Surrogate-model predictions

ML-predicted HSE06 run on wurtzite GaN (space group P63mc), nearest-neighbour pair of the Ti-on-Ga substitution and Sn on the Ga sublattice finished: binding energy for Sn_Ga(+1) + Ti_Ga(0) → Sn_Ga–Ti_Ga(+1) = 0.05 eV
surrogate HSE06 run on wurtzite AlN, Si on N's site next to a vacancy of Al finished: binding energy (positive if they attract) (Si_N(+3) + v_Al(+1) → Si_N–v_Al(+4)) = 7.89 eV
estimated HSE06 run on alpha-quartz SiO2, Sc on Si's site next to Zr on Si's site (remark: shallow levels aren't counted) finished: thermodynamic 0/-1 level above the valence band = 1.9 eV
ML-HSE06 run on c-BN, interstitial Cr beside Ca at a B site (remark: shallow levels aren't counted) finished: transition level above valence band (+1/0) = 3.38 eV